Estimates, from a fitted model

Each compound, then its ML-estimated φ [electron-volts]
PbNiO<sub>2</sub> (lead nickel oxide): 4.64
intermetallic Mg<sub>3</sub>Cr<sub>5</sub>: 3.92
intermetallic YIr<sub>3</sub>: 3.92
SSi<sub>2</sub>: 4.91
K<sub>3</sub>B<sub>20</sub> (potassium boride): 3.06
Ag0.05Ni0.95: 4.99
Pd<sub>3</sub>Te<sub>4</sub> (palladium telluride): 4.93
La<sub>1.4</sub>Ti<sub>0.6</sub>C<sub>2.931</sub> (lanthanum titanium carbide): 2.64
PbBi<sub>1.04</sub>Sb<sub>0.96</sub>Te<sub>4</sub>: 5.06
In<sub>0.539</sub>Nb<sub>3</sub>Te<sub>3.99</sub>Se<sub>0.01</sub>: 4.51
Pt0.85Mg0.15: 5.24
Dy<sub>6</sub>Se<sub>5</sub> (dysprosium selenide): 3.03
SnGe<sub>2</sub>O<sub>6</sub>: 5.89
La<sub>0.55</sub>Sr<sub>0.45</sub>B<sub>6</sub> (lanthanum strontium boride): 2.62
Ca0.46La0.54B6: 2.77
Zr7Sn2C5: 3.60
Hg<sub>3</sub>SBr<sub>3</sub>Cl: 5.26
WB<sub>6</sub> (tungsten boride): 5.01
intermetallic Co<sub>0.02</sub>Ru<sub>0.98</sub>: 5.18
P5Pd2: 5.21
AlAg<sub>2</sub>Ba<sub>3</sub>SiP<sub>5</sub>: 3.78
AlCd<sub>2</sub>AgSe<sub>4</sub> (aluminum cadmium silver selenide): 5.00
AgMgCs<sub>2</sub>C<sub>5</sub>N<sub>5</sub>O<sub>5</sub>: 4.49
intermetallic La<sub>3</sub>ZnNi<sub>3</sub>: 2.83